Values estimated by a neural network for materials that may not exist (not first-principles results).

Sc5Ir2Ga5 (Immm)
functional: ML-DFT (r2SCAN)
bulk modulus K: 110 GPa